* NaY2RuIrH12 [R3m]: ML-r²SCAN mean electron mass 0.83 electron masses
* Rh (110) contact to 1L PtSe2: ML-r²SCAN+rVV10 with HSE06 band edges (remark: this method failed a lab check) electron barrier 1.09 eV
* Pd [Fm-3m], dilute limit of Ru doping: ML-r²SCAN heat of solution from its element 0.49 eV
* rhombohedral CsICl2 (11-20) on a tetragonal BiOBr (001) substrate: ML-r²SCAN+rVV10 with HSE06 band edges valence offset (film less substrate) 1.49 eV
* ordered RbSe0.5S0.5 [Cmcm]: ML-r²SCAN+rVV10 (remark: without LO-TO splitting) top optical phonon 357 cm⁻¹
* C9H8O4S [P-1]: ML-r²SCAN and r²SCAN+rVV10 electronic permittivity 3.01
* CaCuTe [P6_3/mmc], vacancy on the Te sublattice: ML-r²SCAN with HSE06 band edges (remark: further charges may be stable) transition level above valence band (+1/0) 0.27 eV
* Ba3LaPb2O8 [Amm2], one lanthanum and one barium atom with their lattice sites swapped, charge: 0: ML-r²SCAN energy to exchange two nearby atoms -0.22 eV
* PtSnSe [Pca2_1], interstitial H: ML-DD-RSH-CAM (remark: further charges may be stable) transition level above valence band (+1/0) 0.54 eV
* interface of InSb0.0625As0.9375 with In0.8125Al0.0625Ga0.125As on AlSb(001): ML-HSE06 + spin-orbit coupling (remark: this method failed a lab check) hole barrier from the first layer into the second 0.01 eV
* Ba2Rh2AlF12 [P-1]: ML-r²SCAN (remark: without LO-TO splitting) top optical phonon 636 cm⁻¹
* AgBiS2 [R-3m], N on S's site: ML-HSE06 (remark: further charges may be stable) transition level above valence band (0/-1) 0.00 eV